Calculated results with some random noise added

Formula  Space group  Case  Functional  Remark  Result
Y3Al5O12  Ia-3d  migration of interstitial Ru, garnet, charge +1, unpaired electrons: 1  approximate r2SCAN  -  hopping barrier for long-range diffusion (along [1 1 1]) 1.07 eV
SrTiO3  I4/mcm  interstitial Sb atoms with charge +3, tetragonal  approximate HSE06  At the highest saddle the closed shell isn't the lowest electronic state  migration barrier (in all three dimensions) 2.15 eV
Si  Fd-3m  N_i^+1, diamond-cubic  approximate r2SCAN  The lowest form's or the saddle's largest moves, in the smaller cell and then in HSE06, add up to over 0.8 Å, so HSE06's value is less sure  energy barrier for diffusion (excluding formation) (along [0 1 1]) 0.88 eV
ZrO2  -  diffusing F interstitials in charge state +1, monoclinic  approximate r2SCAN  The r2SCAN search in 96 sites also met a path whose top is at only about 1.8 eV; The lowest form's or the saddle's largest moves, in the smaller cell and then in HSE06, add up to over 0.8 Å, so HSE06's value is less sure; At the highest saddle the closed shell isn't the lowest electronic state; If the spin changes on the way, to 2 unpaired electrons, the barrier in r2SCAN could be as low as 1.91 eV  migration energy (within the (1 0 0) plane) 2.16 eV
Mo  Im-3m  vacancy-mediated Zn diffusion, bcc, on Mo's site, paired with a vacancy of Mo  approximate r2SCAN  -  hopping barrier for long-range diffusion (in all three dimensions) 1.92 eV
GaP  -  Pd_i with charge 0, zinc-blende  approximate HSE06  -  energy barrier for diffusion (excluding formation) (in all three dimensions) 0.34 eV
hexagonal La2O3  -  +1 state of vacancy-mediated F_O (V_O partner)  approximate r2SCAN  At the highest saddle the closed shell isn't the lowest electronic state; In r2SCAN a state with 2 unpaired electrons is lower at the lowest form or the saddle, and no path was calculated in it  hopping barrier for long-range diffusion (within the (0 0 1) plane) 1.41 eV
β-Si3N4  -  +2 state of S on N moving with a neighbouring V_N  approximate HSE06  -  migration barrier (in all three dimensions) 4.64 eV
TiC  Fm-3m  Zn migration by the vacancy mechanism, rock-salt, on Ti's site, paired with a vacancy of Ti  approximate r2SCAN  The search reached its limit of time before it had tried every likely hop, so a lower path is likelier than usual; The C atoms round a vacancy of Ti can bond to each other in many ways, of which a search meets only some  migration enthalpy (in all three dimensions) 5.32 eV
wurtzite AlN  -  +1 state of the interstitial Ag atom  approximate r2SCAN  -  rate-limiting migration barrier (within the (0 0 1) plane) 0.48 eV
Ir  -  Mo on Ir moving with a neighbouring V_Ir, fcc  approximate r2SCAN  -  migration barrier (in all three dimensions) 3.07 eV